Estimates for ideal, clean interfaces

With estimated r2SCAN+rVV10, we obtain for a film of hexagonal SrAg5 (0001) on hexagonal Re (10-11) a work per unit area to separate the interface into two free surfaces of 3.1 J m-2.

Calculations on TiAl(101) on V-ended VB2(0001) (aluminium diboride structure) with estimated r2SCAN+rVV10 (remark: this method has passed no lab check, and failed one on pairs that react) yield a reversible work per unit area to separate the interface into two free surfaces of 4.5 J m-2.

With estimated r2SCAN+rVV10, we obtain for Cmce Ga(111) on Fm-3m K2SnCl6(111) (remark: this method failed a lab check: work of separation) a work per unit area to separate the interface into two free surfaces of 0.4 J m-2.

Calculations on F-43m GaN(110) on Pnma ThSe2(100) with estimated r2SCAN+rVV10 yield a work per unit area to separate the interface into two free surfaces of 0.5 J m-2.